Surrogate-model predictions

In(001) deposited on KHgF3(110) | ML-estimated r²SCAN+rVV10 (remark: this method failed a lab check: work of separation) | work of interfacial separation: 1.47 J/m^2
Pd7Se4(110) deposited on LiO(0001) | ML-estimated r²SCAN+rVV10 (remark: this method failed a lab check: work of separation) | work of interfacial separation: 1.08 J/m^2
WSi2(110) deposited on PaIr3(110) | ML-estimated r²SCAN+rVV10 | work of interfacial separation: 5.09 J/m^2
Cu(111) deposited on YNbO4(22-1) | ML-estimated r²SCAN+rVV10 (remark: this method failed a lab check: work of separation) | work of interfacial separation: 1.02 J/m^2
I4/m Nb5Se4(100) on P63/mmc Ru(0001) | ML-estimated r²SCAN+rVV10 | work of interfacial separation: 2.39 J/m^2
LiNbO3(11-20) deposited on Na2HgO2(001) | ML-estimated r²SCAN+rVV10 | work of interfacial separation: 0.36 J/m^2
P-3m1 PtSe2(0001) on Fm-3m PbSe(111) | ML-estimated r²SCAN+rVV10 (remark: this method failed a lab check: work of separation) | work of interfacial separation: 0.29 J/m^2
Rh(111) deposited on Ta2Te3(20-1) | ML-estimated r²SCAN+rVV10 | work of interfacial separation: 1.45 J/m^2
Sn(101) deposited on Y4C5(010) | ML-estimated r²SCAN+rVV10 | work of interfacial separation: 2.16 J/m^2
LaSn3(100) deposited on BeS(100) | ML-estimated r²SCAN+rVV10 (remark: this method failed a lab check: work of separation) | work of interfacial separation: 1.5 J/m^2
TaN(11-20) (P-62m) deposited on ZrTe(10-10) | ML-estimated r²SCAN+rVV10 | work of interfacial separation: 0.4 J/m^2
NiSb(10-10) deposited on Nb3B2(100) | ML-estimated r²SCAN+rVV10 | work of interfacial separation: 2.71 J/m^2
Ir2P(110) deposited on Cu(110) | ML-estimated r²SCAN+rVV10 | work of interfacial separation: 3.09 J/m^2
Pm-3m SrTl(110) on Fm-3m Ni(111) | ML-estimated r²SCAN+rVV10 | work of interfacial separation: 2.48 J/m^2
Hf2Si(001) deposited on MgSe2(100) | ML-estimated r²SCAN+rVV10 (remark: this method failed a lab check: work of separation) | work of interfacial separation: 3.55 J/m^2
LaCd(110) deposited on ThTe(110) | ML-estimated r²SCAN+rVV10 | work of interfacial separation: 1.75 J/m^2